Estimates, from a fitted model

For each compound: ML-estimated band gap [eV]; ML-estimated shear modulus [GPa]
ZnGeSb₂ | 0.54 29
GeMn0.6C0.4N2 | 3.1 47
Sn₀.₂Ca₀.₈S | 2.5 37
LaMnP₀.₇₅As₀.₂₅O | 1.0 36
NdHg₃S₃Cl₃ | 2.6 15
Na₃Y₃Si₂Te₆O₂₂ | 4.1 31
CdS₀.₇₅O₀.₂₅ | 2.1 17
RbNaMoH₄O₆ | 4.4 12
B6H6Se | 4.7 7.2
trigonal FeI₁.₇Cl₀.₃ [P-3m1, trigonal] | 4.5 10
CuHgAsS₃ | 1.5 19
Ba4PtTi2.25Si0.75O12 | 2.4 57
NaNb₀.₄Ta₀.₆O₃ | 3.6 70
monoclinic ZnW₀.₄Mo₀.₆O₄ [P2/c, monoclinic] | 3.2 47
NdCuSe0.7S0.3O | 2.6 41
molybdenum dinitride (MoN₂) | 1.5 190
OIn | 1.7 29
Ba₂Sr₉B₃SbN₁₂ | 2.1 26
Ca3Eu3Te3P4O18 | 2.3 36
GaAs₀.₇₁Sb₀.₂₉ | 0.9 42
SnBe₂Br₅ | 3.4 9
Rb₂Ce(PO₄)₂ | 2.5 25
Ca3Si0.6Ge0.4O | 0.8 46
NaYb(ZrS₃)₂ | 1.5 24